Q: What does ML-r2SCAN+rVV10 give for RbMgGaSb2 (C2/m)?
A: The electron band mass is 0.25 m_0.

Task: estimate the ML-r2SCAN+rVV10 result for C19H16ClFe (C2, #5).
Answer: electron band mass 13 m_0

Q: What does ML-r2SCAN+U give for Cs2KMnF6 (I4/mmm, #139)?
A: The electron band mass is 7 m_0.

Task: estimate the ML-DFT (r2SCAN) result for Rb2BaCo2F8 (R-3m, #166).
Answer: electron band mass 20 m_0